Surrogate-model predictions

## RbAlF₄(001) on BaTiF₆(101̄0)
estimated r2SCAN+rVV10 results
ideal work of separation (W_sep): 0.1 J m-2

## CuAu₃(111) on MgI₂(0001)
estimated r2SCAN+rVV10 results
remark: this method failed a lab check: work of separation
ideal work of separation (W_sep): 0.4 J m-2

## Ca₂AsI(0001) on LiNbO₃(112̄0)
estimated r2SCAN+rVV10 results
ideal work of separation (W_sep): 0.3 J m-2

## MoSi₂(101) on NbB(010)
estimated r2SCAN+rVV10 results
ideal work of separation (W_sep): 4.4 J m-2

## Fm-3m Cu(100) on I4/mcm BaTe2(100)
estimated r2SCAN+rVV10 results
remark: this method failed a lab check: work of separation
ideal work of separation (W_sep): 1.3 J m-2

## MgCu₂(111) on Au(110)
estimated r2SCAN+rVV10 results
ideal work of separation (W_sep): 3.2 J m-2

## TiO₂(101) [P4₂/mnm] on SnSe(100) [Pnma]
estimated r2SCAN+rVV10 results
ideal work of separation (W_sep): 0.4 J m-2

## NbAu₂(101̄0) on Pd₃Sn(110)
estimated r2SCAN+rVV10 results
ideal work of separation (W_sep): 4 J m-2

## TbZn(100) on Cu₃Au(100)
estimated r2SCAN+rVV10 results
ideal work of separation (W_sep): 3.2 J m-2

## ThNi₂(101̄0) on CaCO₃(101̄4)
estimated r2SCAN+rVV10 results
remark: this method failed a lab check: work of separation
ideal work of separation (W_sep): 1 J m-2

## Pt₂B(0001) on Cu₃Au(100)
estimated r2SCAN+rVV10 results
ideal work of separation (W_sep): 4.2 J m-2

## Pm-3m LaCd(100) on Fm-3m LaSe(100)
estimated r2SCAN+rVV10 results
ideal work of separation (W_sep): 1.1 J m-2